Surrogate-model predictions

According to surrogate HSE06, a vanadium interstitial defect paired with a tungsten substitutional on hafnium in monoclinic hafnia (P21/c) (remark: shallow levels aren't counted) has an E(2+/3+) - E_VBM of 2.78 eV.